Surrogate-model predictions

At the estimated HSE06 level, Mn on Al's site next to Ti on Al's site in wurtzite AlN in P63mc shows a binding energy Eb for Mn_Al[-] + Ti_Al[0] -> (Mn_Al-Ti_Al)[-] (positive if bound) of 0.3 eV.
According to ML-HSE06, Ta on Hf's site next to interstitial Cu in HfO2 in Pca21 has a binding energy Eb for Ta_Hf[-] + Cuᵢ[-] -> (Ta_Hf-Cuᵢ)[2-] (positive if bound) of 0.81 eV.
At the ML-predicted HSE06 level, Ge on Si's site next to Na on Si's site in alpha-quartz SiO2 in P3221 shows a binding energy Eb for neutral pair from neutral constituents (positive if bound) of 0.54 eV.
According to ML-estimated HSE06, F replacing N adjacent to Cu at an interstitial site in wurtzite GaN has a binding energy Eb for EF at the CBM (positive if bound) of 1.23 eV.
According to surrogate HSE06, Mn replacing Hf adjacent to Zn replacing Zr in ordered Hf₀.₅Zr₀.₅O₂ in Pc, #7 (alloy with ordered site occupancy) has a binding energy Eb for Mn_Hf[0] + Zn_Zr[2-] -> (Mn_Hf-Zn_Zr)[2-] (positive if bound) of 0.26 eV.
According to ML-HSE06, Ag on Si's site next to interstitial Cu in diamond cubic Si in Fd-3m has a binding energy Eb for neutral pair from neutral constituents (positive if bound) of 1.23 eV.
According to ML-estimated HSE06, Ga replacing O adjacent to Sr replacing Zr in baddeleyite (ZrO₂) has a binding energy Eb for Ga_O[5+] + Sr_Zr[2-] -> (Ga_O-Sr_Zr)[3+] (positive if bound) of 2.67 eV.
At the ML-estimated HSE06 level, Lu replacing Ge adjacent to Y replacing Ge in quartz-type GeO₂ shows a binding energy Eb for neutral pair from neutral constituents (positive if bound) of 1.2 eV.
At the estimated HSE06 level, C replacing O adjacent to Te replacing O in monoclinic Ga₂O₃ shows a binding energy Eb for EF at midgap (positive if bound) of 0.45 eV.
According to ML-estimated HSE06, Mn replacing In adjacent to Li at an interstitial site in ZnGaInO₄ in P2/m, #10 (alloy with ordered site occupancy) has a binding energy Eb for EF at the CBM (positive if bound) of 0.12 eV.
According to ML-predicted HSE06, Se on As's site next to Ti on Ga's site in zinc-blende GaAs in F-43m has a binding energy Eb for neutral pair from neutral constituents (positive if bound) of 0.18 eV.
At the ML-HSE06 level, Nb replacing Al adjacent to P replacing O in alpha-Al₂O₃ shows a binding energy Eb for Nb_Al[2+] + P_O[2+] -> (Nb_Al-P_O)[4+] (positive if bound) of -0.66 eV.
At the ML-predicted HSE06 level, Mn on In's site next to N on O's site in bixbyite In2O3 in Ia-3 shows a binding energy Eb for Mn_In[0] + N_O[2+] -> (Mn_In-N_O)[2+] (positive if bound) of 0.99 eV.
According to estimated HSE06, C replacing Si adjacent to Sb replacing Si in β-Si₃N₄ has a binding energy Eb for neutral pair from neutral constituents (positive if bound) of 1.4 eV.